Approximate values from a learned model for possibly hypothetical materials (not simulated directly)

amorphous Si34As7Te59 by ML-HSE06 (remark: a learned potential made the glass) → predicted Eg excluding tail states 1.76 eV
Na3GaSe3 [P21/m, monoclinic], substitutional Y on the Se site (Y_Se), under the most favorable growth conditions for the defect by ML-r2SCAN+rVV10 with HSE06 band edges (remark: further charges may be stable) → defect formation energy E^f for a mid-gap Fermi level 3.52 eV